These calculated values have been blurred a little, so none is exact

## 4H-SiC, O_C substitution paired with a P_Si substitution
approximate HSE06 results
energy gain upon O_C(+2) + P_Si(+1) → O_C–P_Si(+3): -1.72 eV

## orthorhombic Si2N2O, C atom occupying a N site next to the N vacancy
approximate HSE06 results
remark: C_N–v_N can rearrange into a lower defect; v_N can rearrange into a lower defect
binding energy (positive if they attract) (C_N(-1) + v_N(-1) → C_N–v_N(-2)): -0.83 eV

## monoclinic HfO2, Sr at a Hf site beside Ba substituting for Hf
approximate HSE06 results
reaction energy gain for Ba_Hf(-2) + Sr_Hf(-2) → Ba_Hf–Sr_Hf(-4): -0.27 eV

## HfZrO4 in Pc, N_O substitution paired with Y at a Zr site, an ordered alloy
approximate HSE06 results
remark: the host may rearrange around N_O–Y_Zr(+4); N_O–Y_Zr(+4) may not be converged; the host may rearrange around N_O(+5); N_O(+5) may not be converged
binding energy of the +4 complex: 0.51 eV

## 2H-WS2, nearest-neighbour pair of a single W vacancy and Mo at a site normally held by W
approximate HSE06 results
remark: Mo_W–v_W(-3) may not be converged; v_W(-3) may not be converged
complex binding energy, Mo_W(0) + v_W(-3) → Mo_W–v_W(-3): -0.09 eV

## CuAu-I ordered InGaAs2 in P-4m2, Te_As-V_In complex, an ordered alloy
approximate HSE06 results
remark: v_In can rearrange into a lower defect
binding energy of the -1 complex: 0.93 eV

## wurtzite GaN, interstitial N adjacent to Mn on the Ga sublattice
approximate HSE06 results
binding energy of the pair in charge state +2: 1.09 eV

## θ-Al2O3, Ga on Al's site next to Mg on Al's site
approximate HSE06 results
pair binding energy for a Fermi level at the conduction band's bottom: -0.09 eV

## w-AlN, nearest-neighbor pair of C in place of one N atom and C in place of one N atom
approximate HSE06 results
energy gain upon C_N(+1) + C_N(+1) → C_N–C_N(+2): 2.55 eV

## monoclinic ZrO2, magnesium on the zirconium site beside carbon on the oxygen site
approximate HSE06 results
remark: the host may rearrange around C_O(+4)
binding energy associated with C_O(+4) + Mg_Zr(-2) → C_O–Mg_Zr(+2): 2.79 eV

## zinc-blende SiGe, nearest-neighbour configuration of the As-on-Si substitution and the V_Ge defect, an ordered alloy
approximate HSE06 results
remark: As_Si–v_Ge(-1) can rearrange into a lower defect; v_Ge(-2) can rearrange into a lower defect
energy released by the reaction As_Si(+1) + v_Ge(-2) → As_Si–v_Ge(-1): 1.3 eV